{"compound": "W3N on amorphous ZrO2", "method": "ML-r²SCAN", "remark": "a learned potential made the glass", "unrelaxed interfacial separation energy per unit area [J/m^2]": 2.70}
{"compound": "Ba2SnO4 (dibarium stannate)", "space_group": "#139", "system": "Vac_O migration, ion charge: -2, path: the easiest", "method": "ML-HSE06 on a learned potential's paths", "migration barrier [eV]": 0.55}
{"compound": "MnRh3", "space_group": "#221", "system": "neutral Vac_Mn, Mn-rich", "method": "ML-r²SCAN", "formation energy E_f [eV]": 2.89}
{"compound": "TaNb7V8Ni8Pt8", "space_group": "#47", "method": "ML-r²SCAN", "Drude plasma energy ħΩ_p [eV]": 2.90}